Surrogate-model predictions

diamond cubic Si (Fd-3m), vanadium interstitial paired with a Co interstitial / ML-hybrid DFT (HSE06) (remark: shallow levels aren't counted) / transition level below conduction band (+2/+1) 0.69 eV
zinc-blende InP, complex of boron at an indium site and a gallium atom occupying a phosphorus site / ML-estimated HSE06 (remark: shallow levels aren't counted) / transition level below conduction band (+4/+2) 1.26 eV
θ-Al2O3, zinc at an aluminum site beside chlorine replacing an oxygen atom / ML-estimated HSE06 (remark: shallow levels aren't counted) / energy of the +2/+1 transition below the conduction band bottom 6.43 eV
wurtzite AlN, Si at a site normally held by N in the first coordination shell of the Mg_Al substitutional defect / ML-predicted HSE06 (remark: shallow levels aren't counted) / +2/+1 transition level relative to the CBM (downward) 4.04 eV
4H-SiC (P63mc), complex of substitutional Pt on the C sublattice and substitutional Sb on the Si sublattice / estimated HSE06 (remark: shallow levels aren't counted) / +3/+2 thermodynamic level below the CBM 2.91 eV
cubic BN, Si-on-B substitution and substitutional P on the N site side by side / ML-HSE06 (remark: shallow levels aren't counted) / transition level below conduction band (+1/-1) 0.75 eV
rock-salt MgO, complex of Al on the Mg site and substitutional Be on the Mg sublattice / ML-HSE06 (remark: shallow levels aren't counted) / charge transition level (+2/+1) below the conduction band minimum 6.46 eV
C (Fd-3m), Be_C-Te_C pair / surrogate HSE06 (remark: shallow levels aren't counted) / 0/-1 transition level relative to the CBM (downward) 0.86 eV
wurtzite GaN (P63mc), interstitial Cu atom next to As at a site normally held by N / ML-HSE06 (remark: shallow levels aren't counted) / +1/-1 transition level relative to the CBM (downward) 0.16 eV